Estimated by a model fitted to DFT

Hf0.5Zr0.5O2 in hafnia's polar orthorhombic form, with Hf and Zr in alternate (001) planes, Be_Zr substitution next to Ge replacing a Hf atom
functional: ML-HSE06
fixed-charge binding energy (q = -4): -0.06 eV

bixbyite In2O3, one F atom in an interstitial position next to the C_In substitutional defect
functional: surrogate HSE06
binding energy (positive if they attract) (C_In(+1) + F_i(-1) → C_In–F_i(0)): 1.1 eV